Machine-learning estimates, not calculations

{"compound": "hexagonal MoSe2(0001)/cubic CdF2(111)", "method": "ML-estimated r²SCAN+rVV10", "work of separation [J/m²]": 0.33}
{"compound": "hexagonal PtSb(10-10)/hexagonal AuSn(10-10)", "method": "ML-estimated r²SCAN+rVV10", "work of separation [J/m²]": 1.73}
{"compound": "monoclinic BiVO4(010)/spinel MgSc2S4(100)", "method": "ML-estimated r²SCAN+rVV10", "work of separation [J/m²]": 0.98}
{"compound": "I4/mcm Cr5B3(101) on P63/mmc C(0001)", "method": "ML-estimated r²SCAN+rVV10", "work of separation [J/m²]": 1.01}
{"compound": "cubic Ir(100)/hexagonal ZnO(11-20)", "method": "ML-estimated r²SCAN+rVV10", "remark": "this method failed a lab check: work of separation", "work of separation [J/m²]": 2.14}
{"compound": "tetragonal AgAlS2(101)/cubic MgAl2O4(100)", "method": "ML-estimated r²SCAN+rVV10", "work of separation [J/m²]": 1.98}
{"compound": "cubic LuMg(100)/rhombohedral NaInSe2(11-20)", "method": "ML-estimated r²SCAN+rVV10", "remark": "this method failed a lab check: work of separation", "work of separation [J/m²]": 2.58}
{"compound": "fcc Au(100)/tetragonal Ba2Nb5O9(001)", "method": "ML-estimated r²SCAN+rVV10", "work of separation [J/m²]": 1.68}
{"compound": "cubic Mo3Ga(100)/hexagonal Ho(10-10)", "method": "ML-estimated r²SCAN+rVV10", "work of separation [J/m²]": 3.61}
{"compound": "P6/mmm LaZn5(11-21) on I4/mmm Pt2Si(112)", "method": "ML-estimated r²SCAN+rVV10", "work of separation [J/m²]": 2.83}
{"compound": "orthorhombic perovskite NaMgF3(010)/tetragonal WO3(001)", "method": "ML-estimated r²SCAN+rVV10", "work of separation [J/m²]": 0.4}
{"compound": "I4/mcm Co2B(110) on Im-3m Mo(110)", "method": "ML-estimated r²SCAN+rVV10", "work of separation [J/m²]": 5.35}
{"compound": "Fm-3m Rh(100) on P-6m2 WC(10-11)", "method": "ML-estimated r²SCAN+rVV10", "work of separation [J/m²]": 5.39}
{"compound": "Pn-3m SiC2N4(100) on F-43m YPtSb(100)", "method": "ML-estimated r²SCAN+rVV10", "work of separation [J/m²]": 1.86}
{"compound": "hexagonal PdTe(10-10)/tetragonal CuGaS2(101)", "method": "ML-estimated r²SCAN+rVV10", "remark": "this method failed a lab check: work of separation", "work of separation [J/m²]": 0.62}
{"compound": "cubic LaRu2(110)/monoclinic Bi2O3(10-1)", "method": "ML-estimated r²SCAN+rVV10", "remark": "this method failed a lab check: work of separation", "work of separation [J/m²]": 1.94}